orthorhombic InGaTeS2 [Cmc21, #36]; ML-r2SCAN and r2SCAN+rVV10; optical dielectric constant: 7.30
ScS(100) [Fm-3m] contact to Ca3WO6(010) [P21/c]; ML-r2SCAN+rVV10 with HSE06 band edges (remark: this method failed a lab check); n-type Schottky barrier: 0.26 eV